Within ML-r2SCAN+rVV10 with HSE06 band edges, gallium on the arsenic site in As2 S2 Sr5 (P21/c, #14) (in the growth that favours it most) (remark: further charges may be stable) is found to have a formation energy with the Fermi level at midgap of 1.5 eV.
Boron on the germanium site in Al2 Ge1 Te1 (I-42d, #122) (in the growth that favours it most) was studied in ML-r2SCAN+rVV10 with HSE06 band edges (remark: further charges may be stable), where its formation energy with the Fermi level at midgap equals 0.7 eV.
Mg on Zn's site in ZnAl2Te4 (I-4) (in the growth that favours it most) was studied in ML-r2SCAN+rVV10 with HSE06 band edges (remark: further charges may be stable), where its formation energy with the Fermi level at midgap equals 0.1 eV.
Within ML-r2SCAN with HSE06 band edges, Co on Zn's site in Zn2P2O7 (C2/m) (in the growth that favours it most) (remark: further charges may be stable) is found to have a formation energy with the Fermi level at midgap of 0.0 eV.
Ti on Bi's site in Bi12TiO20 (I23) (in the growth that favours it most) was studied in ML-r2SCAN with HSE06 band edges (remark: further charges may be stable), where its formation energy with the Fermi level at midgap equals 1.0 eV.
Within ML-r2SCAN with HSE06 band edges, a hydrogen interstitial defect in Ba1 Ge4 Rh2 S6 (Pbca, #61) (in the growth that favours it most) (remark: further charges may be stable) is found to have a formation energy with the Fermi level at midgap of 1.4 eV.
Magnesium on the indium site in Ba1 In2 O7 Pr2 (P42/mnm, #136) (in the growth that favours it most) was studied in ML-r2SCAN with HSE06 band edges (remark: further charges may be stable), where its formation energy with the Fermi level at midgap equals -0.1 eV.
F on Te's site in Cu2CdSnTe4 (I-42m) (in the growth that favours it most) was studied in ML-r2SCAN+rVV10 with HSE06 band edges (remark: further charges may be stable), where its formation energy with the Fermi level at midgap equals 1.7 eV.
F on S's site in BS (P-3c1) (in the growth that favours it most) was studied in ML-r2SCAN+rVV10 with HSE06 band edges (remark: further charges may be stable), where its formation energy with the Fermi level at midgap equals 3.4 eV.
Se vacancy in Zn3Se2S (Cc) (in the growth that favours it most) was studied in ML-r2SCAN+rVV10 with HSE06 band edges (remark: further charges may be stable), where its formation energy with the Fermi level at midgap equals 2.2 eV.
Dy vacancy in Dy2Te2S (R3m) (in the growth that favours it most) was studied in ML-r2SCAN+rVV10 with HSE06 band edges (remark: further charges may be stable), where its formation energy with the Fermi level at midgap equals 1.7 eV.
O vacancy in Rb3Sr2SbO6 (C2/m) (in the growth that favours it most) was studied in ML-r2SCAN with HSE06 band edges (remark: further charges may be stable), where its formation energy with the Fermi level at midgap equals 1.2 eV.
Cobalt on the indium site in In6 O12 Te1 (R-3, #148) (in the growth that favours it most) was studied in ML-r2SCAN with HSE06 band edges (remark: further charges may be stable), where its formation energy with the Fermi level at midgap equals 1.0 eV.
Within ML-r2SCAN with HSE06 band edges, platinum on the aluminum site in Al2 In1 P3 (Cc, #9) (in the growth that favours it most) (remark: further charges may be stable) is found to have a formation energy with the Fermi level at midgap of 2.9 eV.
Within ML-r2SCAN+rVV10 with HSE06 band edges, carbon on the arsenic site in As2 Ba2 Mg1 (Cmc21, #36) (in the growth that favours it most) (remark: further charges may be stable) is found to have a formation energy with the Fermi level at midgap of 2.4 eV.
Within ML-r2SCAN with HSE06 band edges, Nd on W's site in NdWO4Br (P-1) (in the growth that favours it most) (remark: further charges may be stable) is found to have a formation energy with the Fermi level at midgap of 5.2 eV.
A hydrogen interstitial defect in ordered Mg0.5Zn0.5SiAs2 (Pmc21, #26) was studied in an ML model of the study of a defect (r2SCAN, against HSE06's band edges) (remark: further charges may be stable), where its E_f(defect) at EF = (EV + EC)/2 for the most favorable chemical potentials equals 1.5 eV.
Within ML-r2SCAN+rVV10 with HSE06 band edges, carbon on the arsenic site in As1 O1 Sb1 Sr4 (I4mm, #107) (in the growth that favours it most) (remark: further charges may be stable) is found to have a formation energy with the Fermi level at midgap of 2.8 eV.
Nitrogen on the sulfur site in Rh1 S3 Sb1 (Pnma, #62) (in the growth that favours it most) was studied in ML-r2SCAN with HSE06 band edges (remark: further charges may be stable), where its formation energy with the Fermi level at midgap equals 2.6 eV.
Germanium on the tin site in B2 Ca1 O6 Sn1 (R-3, #148) (in the growth that favours it most) was studied in ML-r2SCAN with HSE06 band edges (remark: further charges may be stable), where its formation energy with the Fermi level at midgap equals 0.2 eV.
Within ML-r2SCAN with HSE06 band edges, aluminum on the magnesium site in ordered Mg0.75Zn0.25O (Pm-3m, #221) (in the growth that favours it most) (remark: further charges may be stable) is found to have a formation energy with the Fermi level at midgap of 0.2 eV.
Within ML-r2SCAN with HSE06 band edges, a hydrogen interstitial defect in Al1 Cu1 Se2 (I-42d, #122) (in the growth that favours it most) (remark: further charges may be stable) is found to have a formation energy with the Fermi level at midgap of 1.8 eV.
A nickel interstitial defect in As1 In1 Si1 (Imm2, #44) was studied in an ML model of the study of a defect (r2SCAN+rVV10, against HSE06's band edges) (remark: further charges may be stable), where its E_f(defect) at EF = (EV + EC)/2 for the most favorable chemical potentials equals 1.9 eV.
Within an ML model of the study of a defect (r2SCAN+rVV10, against HSE06's band edges, with one trapped carrier's self-interaction removed), La on Sr's site in Sr3PBr3 (I4132) (remark: further charges may be stable) is found to have an E_f(defect) at EF = (EV + EC)/2 for the most favorable chemical potentials of -0.1 eV.
Within ML-r2SCAN with HSE06 band edges, boron on the silicon site in As1 P1 Si1 Zn1 (Cc, #9) (in the growth that favours it most) (remark: further charges may be stable) is found to have a formation energy with the Fermi level at midgap of 0.8 eV.
Within an ML model of the study of a defect (r2SCAN, against HSE06's band edges), Ba on Ru's site in Ru2SeS3 (P21) (remark: further charges may be stable) is found to have an E_f(defect) at EF = (EV + EC)/2 for the most favorable chemical potentials of 5.3 eV.
An oxygen interstitial in Cu3 Ge1 Nb1 O11 Ta2 (C2/c, #15) (in the growth that favours it most) was studied in ML-r2SCAN with HSE06 band edges (remark: further charges may be stable), where its formation energy with the Fermi level at midgap equals 1.3 eV.
Beryllium on the phosphorus site in Ca3 P2 (C2/m, #12) was studied in an ML model of the study of a defect (r2SCAN+rVV10, against HSE06's band edges) (remark: further charges may be stable), where its E_f(defect) at EF = (EV + EC)/2 for the most favorable chemical potentials equals 2.2 eV.
Within an ML model of the study of a defect (r2SCAN+rVV10, against HSE06's band edges), a hydrogen interstitial defect in Pt1 Si1 Ti1 (F-43m, #216) (remark: further charges may be stable) is found to have an E_f(defect) at EF = (EV + EC)/2 for the most favorable chemical potentials of 1.8 eV.
Ni on Ga's site in AgHg2GaS4 (I-42m) (in the growth that favours it most) was studied in ML-r2SCAN with HSE06 band edges (remark: further charges may be stable), where its formation energy with the Fermi level at midgap equals 0.8 eV.
Within ML-r2SCAN with HSE06 band edges, a gadolinium interstitial in Gd3 Lu1 O6 (C2, #5) (in the growth that favours it most) (remark: further charges may be stable) is found to have a formation energy with the Fermi level at midgap of 0.2 eV.
Yttrium on the lanthanum site in F1 La1 O1 (P4/nmm, #129) (in the growth that favours it most) was studied in ML-r2SCAN with HSE06 band edges (remark: further charges may be stable), where its formation energy with the Fermi level at midgap equals 0.3 eV.